Surrogate-model predictions

a Rh(111)/Li$_{3}$PO$_{4}$(010) (lithiophosphate type) stack was studied in surrogate r2SCAN+rVV10 (remark: this method failed a lab check: a work of adhesion's change between two substrates), where its interfacial work of separation equals 0.8 J/m². Within surrogate r2SCAN+rVV10, the ThNi$_{2}$(10$\bar{1}$1)/Ta$_{6}$S(001) interface is found to have an interfacial work of separation of 3.84 J/m². a Ca(111)/YTaO$_{4}$(010) (M′-fergusonite type) stack was studied in surrogate r2SCAN+rVV10 (remark: this method failed a lab check: a work of adhesion's change between two substrates), where its interfacial work of separation equals 1.16 J/m². the Ba$_{2}$MgWO$_{6}$(111)/Al$_{4}$C$_{3}$(0001) interface was studied in surrogate r2SCAN+rVV10, where its interfacial work of separation equals 1.11 J/m². the V$_{5}$Si$_{3}$(100)/BaNb$_{4}$O$_{6}$(001) interface was studied in surrogate r2SCAN+rVV10, where its interfacial work of separation equals 2.42 J/m². Within surrogate r2SCAN+rVV10, the MoP(10$\bar{1}$1)/PdCoO$_{2}$(01$\bar{1}$2) interface is found to have an interfacial work of separation of 2.53 J/m². the Ag(110)/NiGe(101) interface was studied in surrogate r2SCAN+rVV10, where its interfacial work of separation equals 1.96 J/m². Within surrogate r2SCAN+rVV10, the tetragonal HfO$_{2}$(100)/Ca$_{2}$Ta$_{2}$O$_{7}$(110) interface is found to have an interfacial work of separation of 1.88 J/m². Within surrogate r2SCAN+rVV10, I4/mcm Cr5B3(001) on Fd-3m HfW2(100) is found to have an interfacial work of separation of 5.8 J/m². a Sr(111)/Ta$_{2}$B(101) (CuAl2 type) stack was studied in surrogate r2SCAN+rVV10 (remark: this method has passed no lab check, and failed one on pairs that react), where its interfacial work of separation equals 2.11 J/m². Within surrogate r2SCAN+rVV10, the GaP(100)/ThOS(001) interface is found to have an interfacial work of separation of 0.97 J/m². Within surrogate r2SCAN+rVV10, the Ti$_{2}$GaC(0001)/CuS(0001) interface is found to have an interfacial work of separation of 4.91 J/m².